At the ML-r²SCAN with HSE06 band edges level, the ScNi2Ga/AlGaN2 (10-10) interface (remark: this method failed a lab check) shows an electron barrier of 1.7 eV.

According to ML-r2SCAN meta-GGA, Sc5Mn (C2/m, No. 12) has a phonon-limited resistivity at 300 K of 108 μΩ cm.

According to ML-r2SCAN meta-GGA, Li5MoO4 (P63/mmc) has a formation energy of -2.0 eV per atom.

At the ML-r²SCAN with HSE06 band edges level, Si-site Ir in Sc3AgSiS7 (P63, No. 173) (under the most favorable growth conditions for the defect) (remark: further charges may be stable) shows a formation energy with Fermi level in mid gap of 1.8 eV.

According to ML-r2SCAN meta-GGA, SrCu2GeTe2S2 (P21/c, No. 14) has a formation energy of -0.7 eV per atom.

According to ML-r²SCAN+U, the (11-1) Fe10O13(OH)2Br2 surface (C2, No. 5) has an ionization energy of 6.5 eV.

According to ML-HSE06 hybrid DFT, BiLa3S4 (Cc) has an electronic permittivity of 9.

At the ML-HSE06 hybrid DFT level, Sc2Y2Zr3N8 (P41212, No. 92) shows an estimated band gap of 1.5 eV.

According to ML-r2SCAN meta-GGA, Sc(OH)3 (P63/m, No. 176) has an electronic permittivity of 3.3.

At the ML-r2SCAN meta-GGA level, La2ZnAl7 (P4mm) shows an estimated band gap of 0.0 eV.

According to ML-RPBE, the (0001) surface of Ge3Se4 (R-3m) has an adsorption energy of CO by RPBE of 0.0 eV.

At the ML-HSE06 with spin–orbit coupling level, the junction between InAs and CdS on GaP0.9375Sb0.0625(001) (remark: this method failed a lab check) shows a hole barrier from the first layer into the second of 1.7 eV.

At the ML model of the study of adsorption in HSE06+D4 (starting from r²SCAN+rVV10's structures) level, the (100) Mg9Ni4Cu5As9 surface (I-4m2, No. 119) shows an adsorption energy of S by HSE06+D4 of -1.8 eV.

At the ML-r²SCAN with hybrid band edges level, the a-Ta0.8B0.2O2.3/Ge insulator-semiconductor interface (remark: a learned potential made the glass; this method failed a lab check) shows an electron barrier of 1.6 eV.

According to ML-r2SCAN meta-GGA, a neutral Mg vacancy in Zn3Mg2 (R-3m, No. 166) (in the magnesium-rich limit) has a formation energy of 0.6 eV.

According to ML-HSE06 hybrid DFT, Se-site F in YSc2In3Se6 (C2/m, No. 12) (remark: further charges may be stable) has a transition level above valence band (+1/0) of 0.6 eV.

At the ML-HSE06 with spin–orbit coupling level, the junction between CdS0.25Se0.375Te0.375 and CdTe0.25Se0.75 on CdSe0.75Te0.25(001) (remark: this method failed a lab check) shows an electron barrier from the first layer into the second of -0.1 eV.

According to ML-r2SCAN meta-GGA, ReBe in contact with a-HfO2 (remark: a learned potential made the glass) has a unrelaxed work of separation of 3.3 J/m².

According to ML-r²SCAN+rVV10, the (110) C8H10Cl2MnIr4O2 surface (C2/c, No. 15) (from the bulk band edges) has an ionization energy of 5.0 eV.

At the ML-HSE06 with spin–orbit coupling level, the junction between GaSb and In0.375Ga0.625As0.375Sb0.625 on InAs0.875P0.125(110) (remark: this method failed a lab check) shows a hole barrier from the first layer into the second of 0.2 eV.

According to ML-r²SCAN with hybrid band edges, the a-Si0.7Sr0.3O1.7/1L-MoTe2 insulator-semiconductor interface (remark: a learned potential made the glass; this method failed a lab check) has an electron barrier of 2.4 eV.

At the ML-r²SCAN+rVV10 with HSE06 band edges level, I-42d CuGaSe2(103) on Pnma CaZrO3(010) shows a valence offset (film less substrate) of 2.5 eV.

At the ML-r2SCAN meta-GGA level, Ba3TaNiPt8Au (C2, No. 5) shows a plasma frequency of 2.4 eV.

According to ML-r2SCAN meta-GGA, amorphous As13Ge7Se80 (remark: a learned potential made the glass) has a static dielectric constant of 9.